Estimates, from a fitted model

# ML-estimated ε_0
RbLiSeO4: 5.7
SrTi(GeO3)3: 13
Ba2Nb0.92Ta0.08InLa0.036O6.05: 30
Fe0.74Mn0.26S (iron manganese sulfide): 14
LiBa2GaS4 (lithium barium gallium sulfide): 12
Ba3LaSb3S12: 15
Fe0.7Nd0.05Y0.2Eu0.05InO3: 25
Rb3ScRhBr3Cl6: 6.8
CeMoSO6 (P21/c): 10
SrY2Si3SnO12: 10
orthorhombic SrSc2O4 (strontium scandium oxide) (Pnma): 17
Ag2Cu(WO4)2: 14
KNdO2 (potassium neodymium oxide): 14
Ba2LaO4 (barium lanthanum oxide): 29
Ba0.15Pb2.85O4 (barium lead oxide): 23
AlCrPbO4 (aluminum chromium lead oxide): 17
orthorhombic K2NaNdIn2O6 (Pbcm): 14
tetragonal Ba0.84ZrCa0.16O3 (barium zirconium calcium oxide) (I4/mcm): 52
Sc2ZnIrO6 (scandium zinc iridium oxide): 17
hexagonal In0.94B0.06N (P63mc): 13
BaYbFeO4 (barium ytterbium iron oxide): 21
tetragonal Sn0.98Cu0.02O2 (tin copper oxide) (P42/mnm): 12
HAg: 17
Co(BrO3)2: 6.0
Al0.78Ga0.22N (aluminum gallium nitride): 9
monoclinic In2Mn2SeO9 (C2/m): 11
RbCoO2 (rubidium cobalt oxide): 9
tetragonal Ba1.92La0.0376Y0.0024Ce0.04FeGe2O7 (P-421m): 10
NaYMgWO6: 18
Li2CaV4O12 (lithium calcium vanadium oxide): 9
Bi0.33Y0.67VO4 (bismuth yttrium vanadium oxide): 21
Dy2CaGe4O12 (P-1): 10